Output of a DFT surrogate for known or invented materials (not simulated directly)

We ran ML-DFT (r2SCAN) on Ca2Pt3InSi4 (Cm) and found that its estimated band gap Eg is 0.00 eV.
We ran ML-DFT (r2SCAN) on the (1 1 -1) face of Lu₂O₂(O₂) (C2/m, No. 12) (from the bulk band edges) and found that its ionisation energy is 5.96 eV.
When the (10-11) face of RbLuTe₂ (R-3m, No. 166) (from the bulk band edges) is calculated with ML-hybrid DFT (HSE06), the ionisation energy is 4.23 eV.
When the (0 1 1) face of Rb₂CaPaTe₄ (P2/m, No. 10) (from the bulk band edges) is calculated with ML-r²SCAN+rVV10, the ionisation energy is 3.40 eV.
When the hafnium self-interstitial in HfF₄ (P2₁/c, No. 14) (at the chemical potential limit most favorable to the defect) is calculated with ML-r²SCAN with HSE06 band edges (remark: further charges may be stable), the energy of defect formation with the Fermi level at the gap centre is -2.31 eV.
When SrAg2MgF6 (P21/c) is calculated with ML-DFT (r2SCAN), the formation energy from the elements is -2.84 eV/atom.
We ran ML-r²SCAN+rVV10 on bcc Na(110) on top of C49 ZrSi₂(010) (remark: this method failed a lab check) and found that its interface separation energy is 1.63 J/m².
When Rb₃TaO₄ (Pnma, No. 62) is calculated with ML-DFT (r2SCAN), the εs is 7.0.
When a single zinc impurity atom in Ta (Im-3m, No. 229) is calculated with ML-DFT (r2SCAN), the solution energy relative to the elemental solute is 0.28 eV.
We ran ML-r²SCAN+rVV10 on ordered Na₁.₅Li₁.₅As (P-3m1, No. 164) (temperature: 300) and found that its isotropic average of the lattice thermal conductivity tensor at 300 K without isotopic disorder (phonon Boltzmann equation, r2SCAN meta-GGA) is 1.83 W/(m K).
When C₁₃H₁₈O₂ (P-1, No. 2) is calculated with ML-hybrid DFT (HSE06), the ε_inf is 2.61.
When the (1 1 1) face of ZrCu₂Mg (Fm-3m, No. 225) is calculated with ML-DFT (r2SCAN), the work function is 3.69 eV.
When the (1 0 0) face of CaSc₂Si₂ (Cmmm, No. 65) is calculated with ML-DFT (r2SCAN), the work function is 3.19 eV.
We ran ML-DFT (r2SCAN) on the (112) surface of CaPd2B2C (I4/mmm) and found that its E_surf is 1.20 J/m².
We ran ML-DFT (r2SCAN) on N-terminated diamond(001) with a CaMg₂ overlayer and found that its interface energy E_int is 1.66 J/m².
When RbInO4 (C2/c) is calculated with ML-DFT (r2SCAN), the estimated band gap Eg is 2.38 eV.
When H-terminated diamond(001) with a Pd₂Si overlayer is calculated with ML-r²SCAN with HSE06 band edges (remark: this method failed a lab check), the n-type Schottky barrier height is 4.91 eV.
We ran ML-DFT (r2SCAN) on Zn₂Co₃ (Cmce, No. 64) and found that its bulk modulus B is 153 GPa.
When cubic Gd₂O₃(110) on top of tetragonal BaTe₂(101) is calculated with ML-r²SCAN+rVV10 with HSE06 band edges (remark: 4f levels left out), the VBO (film − the substrate) is -2.51 eV.
We ran ML-r²SCAN+D4 on BaAuZn₁₁ (C2/m, No. 12) and found that its bulk modulus B is 75 GPa.
When the (2 0 1) face of MgPd₆In (P4/mmm, No. 123) is calculated with ML-DFT (r2SCAN), the work function is 4.58 eV.
We ran ML-DFT (r2SCAN) on an amorphous SiO₂/HfO₂ gate stack with 75% Nb–25% Yb oxide dipole layer (remark: a learned potential made the glass; this method failed a lab check; the HfO2 is largely crystalline) and found that its ΔVT is -0.125 V.
We ran ML-hybrid DFT (HSE06) on Cs₂WF₆ (P-3m1, No. 164) and found that its ε_inf is 2.28.
When amorphous La21Ti59Se20 is calculated with ML-DFT (r2SCAN) (remark: a learned potential made the glass), the static relative permittivity εr is 18.0.
We ran ML-DFT (r2SCAN) on K₂Na₄H₃O₃F₃ (P6₃/m, No. 176) and found that its shear modulus G is 18.9 GPa.
When BaAu₂F₈ (I-4, No. 82) is calculated with ML-DFT (r2SCAN), the estimated band gap Eg is 3.06 eV.
When BaLaAuO3 (Cmcm) is calculated with ML-DFT (r2SCAN), the isotropic average of the lattice thermal conductivity tensor at 300 K without isotopic disorder (phonon Boltzmann equation, r2SCAN meta-GGA) is 2.50 W/(m K).
When V_O migration in YBiO₃ (Pnma, No. 62) (ion charge: -2, path: the easiest) is calculated with ML-r²SCAN on a learned potential's paths, the migration barrier is 0.64 eV.
We ran ML-r²SCAN+rVV10 on NaScI₄ (R-3c, No. 167) and found that its estimated band gap Eg is 2.22 eV.
We ran ML-hybrid DFT (HSE06) on a vacancy on the oxygen sublattice in Ta₂In₄TeO₁₂ (C2/c, No. 15) (remark: further charges may be stable) and found that its (0/1+) charge transition level above the VBM is 1.59 eV.
We ran ML-r²SCAN+rVV10 on Ag₂MgGeSe₂S₂ (C2, No. 5) (remark: without LO-TO splitting) and found that its highest Γ-point phonon frequency is 376 1/cm.
When CsTl₂VO₅ (P4₁2₁2, No. 92) is calculated with ML-G0W0 with spin-orbit coupling, the estimated band gap Eg is 3.44 eV.